Estimated by a model fitted to DFT

At the surrogate HSE06 hybrid DFT level, Naᵢ-Te_{O} in α-quartz SiO₂ [P3₂21] shows a binding energy (positive if they attract) (between neutral defects) of 1.36 eV. At the surrogate HSE06 hybrid DFT level, Na_{Hf}-In_{Hf} in monoclinic HfO₂ (remark: shallow levels aren't counted) shows a transition level above valence band (-1/-2) of 1.22 eV.